A fitted model's guesses

triclinic C7H7NO5U (P-1)
functional: ML-r2SCAN+rVV10 shifted to the HSE06 gap
lowest photon energy with direct absorption coefficient α_dir ≥ 10 μm⁻¹: 4.43 eV